Estimates for ideal, clean interfaces

Compound	Functional	Remark	Work of separation [J/m2]
Pm-3m LiTl(100) on Pnma HfSi(001)	ML-estimated r2SCAN+rVV10	-	1.84
Fd-3m LaRh2(111) on P21 Te2O5(100)	ML-estimated r2SCAN+rVV10	this method failed a lab check: work of separation	3.82
P-3m1 HfTe2(0001) on P63/mmc NiSb(10-11)	ML-estimated r2SCAN+rVV10	-	0.91
CuAl₂(211)/PbSe(100)	ML-estimated r2SCAN+rVV10	this method failed a lab check: work of separation	0.94
MgAg(100)/HfS₂(0001)	ML-estimated r2SCAN+rVV10	this method failed a lab check: work of separation	1.14
MoP(10-11)/In(110)	ML-estimated r2SCAN+rVV10	-	2.37
LiPd(10-10)/TiH₂(101)	ML-estimated r2SCAN+rVV10	-	2.59
Na(100)/LiC(011)	ML-estimated r2SCAN+rVV10	this method failed a lab check: work of separation	0.44
SrMg(111)/TaN(10-11) [P-6m2]	ML-estimated r2SCAN+rVV10	-	2.17
R-3m LiPb(11-20) on Fm-3m Ag(100)	ML-estimated r2SCAN+rVV10	-	1.51
Pm-3n Nb3Sn(110) on P2/c Lu2WO6(101)	ML-estimated r2SCAN+rVV10	this method failed a lab check: work of separation	2.61
Fd-3m ZrW2(110) on Fm-3m La(100)	ML-estimated r2SCAN+rVV10	-	3.23
BaMoO₃(110)/K₂PdCl₆(110)	ML-estimated r2SCAN+rVV10	this method failed a lab check: work of separation	1.56
Nb(100)/Zr₉S₂(001)	ML-estimated r2SCAN+rVV10	-	3.77
Pbcn W2C(010) on P-31c Ti6O(10-10)	ML-estimated r2SCAN+rVV10	-	6.86
ZrC(100)/ThP(100)	ML-estimated r2SCAN+rVV10	-	1.3